Machine-learning estimates, not calculations

β-WP2(010) on a tetragonal ZrO2(001) substrate by ML-estimated r2SCAN+rVV10 (remark: this method failed a lab check: work of separation) -> work of separation 0.7 J/m²
C15 LuIr2(110) on a C15 PrMg2(110) substrate by ML-estimated r2SCAN+rVV10 -> work of separation 3.7 J/m²